Within ML-r2SCAN+rVV10 with HSE06 band edges, a Ta (110)/MgF2 (100) stack (remark: this method failed a lab check) is found to have an electron barrier of 2.6 eV. Within ML-HSE06, Sr3SbBr3 (Pm-3m) is found to have an estimated band gap of 2.1 eV. Ni and Y on each other's sites in Y21Ni40 (P31m) (charge: 0) was studied in ML-r2SCAN, where its energy to exchange two nearby atoms equals 2.1 eV. Within ML-r2SCAN+rVV10, the HfO2 (100) (polar orthorhombic hafnia type)–Pd (001) interface (remark: this method failed a lab check) is found to have a work of separation of 1.4 J/m². the (0001) Er2Mg4O9 surface (P-3c1) was studied in ML-RPBE, where its adsorption energy of H by RPBE equals -0.5 eV. Within ML-r2SCAN+U, Na2MnCl4 (Pbam) is found to have a shear modulus of 14 GPa. Within ML-r2SCAN+rVV10, the (001) InS surface (C2/m) (from the bulk band edges) is found to have an ionization energy of 5.6 eV. Within ML-r2SCAN+rVV10, KAcS2 (Fd-3m) is found to have a mean electron mass of 0.6 m_e.